Output of a DFT surrogate (not first-principles results):

When rhombohedral Li3O3SV in #161 is calculated with ML-DFT (r2SCAN), the electron effective mass m* is 7 m_e.
When H3P11 in Cm is calculated with ML-DFT (r2SCAN), the electron effective mass m* is 0.9 m_e.
When Mg2Zn4Sn2AsPN10 in P21 is calculated with ML-r2SCAN+rVV10, the electron effective mass m* is 0.27 m_e.
We ran ML-DFT (r2SCAN) on MgZnPN3 in C2 and found that its electron effective mass m* is 0.4 m_e.
When tetragonal B4CsH16Lu in #119 is calculated with ML-DFT (r2SCAN), the electron effective mass m* is 1.6 m_e.
We ran ML-r2SCAN+rVV10 on orthorhombic K2S2TeTi in #63 and found that its electron effective mass m* is 0.9 m_e.
When orthorhombic CsP7 (cesium phosphide) in #57 is calculated with ML-r2SCAN+rVV10, the electron effective mass m* is 1.2 m_e.
When monoclinic C2H8Cl5Co2N in #11 is calculated with ML-r2SCAN+rVV10, the electron effective mass m* is 41 m_e.
We ran ML-DFT (r2SCAN) on monoclinic Bi6Cu2MnS18Zr3 in #14 and found that its electron effective mass m* is 1.5 m_e.
We ran ML-r2SCAN+rVV10 on triclinic Br5GaH2 in #2 and found that its electron effective mass m* is 0.6 m_e.
When Bi2TeS2 in Immm is calculated with ML-r2SCAN+rVV10, the electron effective mass m* is 0.17 m_e.
We ran ML-r2SCAN+U on K2NiO2 in Cmc21 and found that its electron effective mass m* is 5 m_e.
When orthorhombic CeLaLuN5P in #69 is calculated with ML-DFT (r2SCAN), the electron effective mass m* is 9 m_e.
We ran ML-HSE06 with spin-orbit coupling where it matters, over all directions on rhombohedral MnSb2Se4 in #166 (carriers: electrons) and found that its electron effective mass m* is 0.26 m_e.
We ran ML-DFT (r2SCAN) on monoclinic CuF2O3W in #11 and found that its electron effective mass m* is 13 m_e.
We ran ML-DFT (r2SCAN) on monoclinic Bi4Fe3InO24W4 in #11 and found that its electron effective mass m* is 8 m_e.
We ran ML-r2SCAN+rVV10 on orthorhombic Br2Cl3RbTl4 in #71 and found that its electron effective mass m* is 0.5 m_e.
We ran ML-DFT (r2SCAN) on Na2ZnCr2O8·2H2O in C2/c and found that its electron effective mass m* is 5 m_e.
We ran ML-DFT (r2SCAN) on Zn3Ga2Sb2PbSe10 in Cccm and found that its electron effective mass m* is 0.5 m_e.
When tetragonal LiBiCu2F8 (lithium bismuth copper fluoride) in #97 is calculated with ML-DFT (r2SCAN), the electron effective mass m* is 22 m_e.
We ran ML-r2SCAN+U on Fe6BSbO12 in P42nm and found that its electron effective mass m* is 10 m_e.
We ran ML-DFT (r2SCAN) on CaZn3Ge6S4O12 in Cmc21 and found that its electron effective mass m* is 0.4 m_e.
We ran ML-DFT (r2SCAN) on Nb2W2O11 in C2 and found that its electron effective mass m* is 1.2 m_e.
We ran ML-r2SCAN+rVV10 on triclinic Zn3H24C25Br9N7 in #2 and found that its electron effective mass m* is 8 m_e.